Estimates for ideal, clean interfaces

ML-estimated r2SCAN+rVV10 predicts that Fm-3m Rh2P(111) on P63/mmc Ti2GaN(0001) has a work of separation of 4.6 J/m².
ML-estimated r2SCAN+rVV10 gives Zr(10-10) on Ag2F(10-10) a work of separation of 4 J/m².
ML-estimated r2SCAN+rVV10 predicts that Fm-3m NiSi2(111) on C2/m In2Ge2O7(010) (remark: this method failed a lab check: work of separation) has a work of separation of 2 J/m².
ML-estimated r2SCAN+rVV10 predicts that Y4C5(010) on Zr(0001) has a work of separation of 3.6 J/m².
ML-estimated r2SCAN+rVV10 gives Nb5N6(0001) on YAg(111) a work of separation of 3.3 J/m².
ML-estimated r2SCAN+rVV10 gives Fm-3m Na2Se(110) on P-3m1 SnS2(0001) a work of separation of 0.3 J/m².
ML-estimated r2SCAN+rVV10 gives P21/m MoTe2(001) on Fm-3m AgBr(100) (remark: this method failed a lab check: work of separation) a work of separation of 0.4 J/m².
ML-estimated r2SCAN+rVV10 predicts that TiAl(110) on Ba2MgWO6(100) (remark: this method failed a lab check: work of separation) has a work of separation of 2.6 J/m².
ML-estimated r2SCAN+rVV10 predicts that CuSe2(101) on AgGaSe2(101) (remark: this method failed a lab check: work of separation) has a work of separation of 0.4 J/m².
ML-estimated r2SCAN+rVV10 predicts that NbRu(110) on Lu2SiO5(10-1) (remark: this method failed a lab check: work of separation) has a work of separation of 1.6 J/m².
ML-estimated r2SCAN+rVV10 gives Co(0001) on Sr-ended SrMoO3(001) (cubic perovskite structure) (remark: this method has passed no lab check, and failed one on pairs that react) a work of separation of 1.4 J/m².
ML-estimated r2SCAN+rVV10 predicts that CoPt(001) on SiTe2(01-11) has a work of separation of 3.4 J/m².